README: all listed values are machine-learned estimates of what the stated method would give and should not be cited as calculations or measurements. Some random noise has been added.

The surrogate r2SCAN functional places the bulk-to-interface segregation energy for the Ag interstitial where amorphous Hf0.6Mg0.4O1.6 meets Si(001) (remark: an idealized interface; a learned potential made the glass) at -1.2 eV.
Method: surrogate r2SCAN; property: interfacial segregation energy; structure: the ScSi/Si(111) heterointerface hosting a single Ge atom replacing Si (remark: an idealized interface); value: -0.2 eV.
As for the Au interstitial at an interface site in the NiGe (MnP type)/Si(110) stack (remark: an idealized interface), the segregation energy (best interface site versus semiconductor bulk, negative values favour pile-up) with surrogate r2SCAN comes out at about -2.2 eV.
In the surrogate r2SCAN description of interstitial Au at the interface of Ge(001) with an overlayer of Er5Si3 (remark: an idealized interface), the minimum segregation energy (interface minus semiconductor interior, at the most favourable site) is -3.25 eV.
Turning to the Mn_i defect at the SiGe3(001) face beneath a layer of amorphous ZrO1.71N0.19 (remark: an idealized interface; a learned potential made the glass), the surrogate r2SCAN solute segregation energy (energy with the dopant at its preferred interface site less that with it in the semiconductor) amounts to about -1.31 eV.
The surrogate r2SCAN result for the segregation energy (minimum dopant energy over interface sites minus its energy within the semiconductor) of one Ru atom in an interstitial position placed at the LaRh2-on-SiGe(001) interface (remark: an idealized interface) is -2.7 eV.
The entry for interstitial Ru at the interface that Si(001) forms with Er5Si3 (remark: an idealized interface) records the surrogate r2SCAN segregation energy per atom (most stable interface position minus a position inside the semiconductor) as about -2.74 eV.
We report the surrogate r2SCAN interfacial segregation energy for P on a host lattice site at the Si(001) face beneath a layer of NbCrN (relaxed from COD 1528599) (remark: an idealized interface) as about -1.1 eV.
According to surrogate r2SCAN, the interfacial dopant segregation energy for an interface between TiAl and SiGe(110) containing Sb at a site normally held by Si (remark: an idealized interface) equals -1.4 eV.
In the case of an interstitial O atom at an interface site in the Al/Si(110) stack (remark: an idealized interface), the minimum segregation energy (interface minus semiconductor interior, at the most favourable site) from surrogate r2SCAN is about -0.93 eV.
For the best-site segregation energy (interface minus semiconductor interior) for the Na interstitial at the buried interface of VIr3 (relaxed from COD 1538096)-covered Si(111) (remark: an idealized interface), the surrogate r2SCAN value is -2.2 eV.
Note that the surrogate r2SCAN segregation energy (dopant energy at the best interface site minus that inside the semiconductor) for Ni2Ge (Co2Si type) on Ge(001) with C occupying one Ge site at the interface (remark: an idealized interface) is about -1.3 eV.
For the Zr_i defect in the interfacial region of ZrRh3 (relaxed from COD 1539035)/Si(001) (remark: an idealized interface), the surrogate r2SCAN dopant segregation energy (best interface site relative to the semiconductor interior, negative if the interface is preferred) is -2.9 eV.
